Surrogate-model predictions

- zinc-blende GaAs, Mo_Ga-Zn_Ga pair: estimated HSE06 complex binding energy with E_F at the valence band's top 0.55 eV
- 4H-SiC, complex of a copper interstitial and a fluorine interstitial: ML-HSE06 binding energy evaluated at mid-gap 0.92 eV
- cubic In2O3, first-neighbour pair formed by an extra Li atom between lattice sites and a single Cl interstitial: ML-predicted HSE06 equilibrium binding energy at the host's own trapped hole's level -0.11 eV
- hexagonal La2O3 (space group P-3m1), substitutional calcium on the lanthanum sublattice next to a Ge_La substitution: surrogate HSE06 (remark: shallow levels aren't counted) distance of the +1/0 level below the conduction band 4.56 eV